Task: estimate the ML-r²SCAN with HSE06 band edges result for Cl on S's site in Sr2P2S6 (P21/c) (remark: further charges may be stable).
Answer: transition level above valence band (+1/0) 2.1 eV

Task: estimate the ML-r²SCAN result for the (10-10) surface of MgAl2Si2 (P-3m1).
Answer: work function 3.4 eV

Q: What does ML-r²SCAN give for NiTi₂Hf₉AsP₁₂ (Pmm2)?
A: The phonon-limited resistivity at 300 K is 37 μΩ cm.

Q: What does ML-r²SCAN+rVV10 with HSE06 band edges give for P4/mmm CuAu(110) on Pnma SnSe(100), fit 2 (remark: this method failed a lab check)?
A: The electron barrier is 0.3 eV.

Task: estimate the ML-r²SCAN result for IrNa₄O₅ (I4).
Answer: electronic permittivity 4.6

Q: What does an ML model of the study of a defect (r²SCAN+rVV10, against HSE06's band edges) give for interstitial silicon (Siᵢ) in GaInCuAgTe₄ (I4̄) (remark: further charges may be stable)?
A: The defect's formation energy in mid-gap, under the growth that favours it is 2.8 eV.

Task: estimate the ML-r²SCAN on a learned potential's paths result for tantalum interstitial migration in Ag₃Ta₁₂Ge (P4₂/n) (path: the easiest).
Answer: migration barrier 0.4 eV

Q: What does ML-r²SCAN+rVV10 give for cubic NiAl(111) on an orthorhombic YGe₃(001) substrate (remark: this method failed a lab check)?
A: The work of separation is 2.9 J/m².

Task: estimate the ML-r²SCAN result for AlSi₂As (P3m1).
Answer: estimated band gap 0.9 eV

Task: estimate the ML-r²SCAN result for an amorphous SiO₂–HfO₂ dielectric stack incorporating a layer of Mo–Zr–O with cation fractions of 75% Mo and 25% Zr (remark: a learned potential made the glass; this method failed a lab check; the HfO2 is largely crystalline).
Answer: threshold shift -0.21 V

Task: estimate the ML-r²SCAN+rVV10 with HSE06 band edges result for La(111) on top of NaCl(110).
Answer: electron barrier 1.4 eV

Q: What does ML-r²SCAN+D3 give for amorphous Ge12Al7Se72S9 (remark: a learned potential made the glass)?
A: The formation energy is -0.1 eV/atom.

Q: What does ML-r²SCAN give for a neutral missing phosphorus atom (v_P) in Ag₃K₂FrP₂ (R3̄m) (P-rich)?
A: The formation energy is 2.7 eV.

Q: What does ML-r²SCAN give for AlCuAu₂ (Fm3̄m)?
A: The bulk modulus is 155 GPa.

Q: What does ML-r²SCAN+rVV10 with HSE06 band edges give for a missing palladium atom (v_Pd) in Pd₃P₄S₂ (P2₁/c) (in the growth that favours it most) (remark: further charges may be stable)?
A: The formation energy with Fermi level in mid gap is 1.8 eV.

Q: What does ML-r²SCAN with HSE06 band edges give for O vacancy in Ba2SrWO6 (P21/c) (in the growth that favours it most) (remark: further charges may be stable)?
A: The formation energy with Fermi level in mid gap is -1.5 eV.